Estimates, from a fitted model

ML-estimated energy gap [eV]
AgFeO8W2 2.2
Cu2Fe4S7Sn 0.75
Ag0.9Na0.1AlTe2 2.2
BaMgN7Si4 4.9
Mn0.08Cu0.92SbBr2O 1.9
FeSCl6.85Br0.15 2.7
DyGd1.8Lu1.2B4O12 [R32] 6.3
AgIn0.89Ga0.11Te2 1.0
ScCuCa0.045Sr0.005O2 4.0
Li2MgSe8Sn3 1.4
Zn0.85Cu0.15Br2 [I41/acd] 3.0
BiGdO8Sb2 3.3
Sb1.68P0.32Te3 0.43
Cu4F10Na4O 3.4
Cl3Ga4ITe4 2.4
Cu2GeSe2.7S0.3 [Imm2] 1.0